Estimated by a model fitted to DFT

Crystal, Theory, Work of separation [J m-2]
film of body-centered cubic W (100) on orthorhombic NiGe (001), ML-r2SCAN+rVV10, 4.24
Pm-3m TbHg(111) on Fm-3m Ir(100), ML-r2SCAN+rVV10, 4.45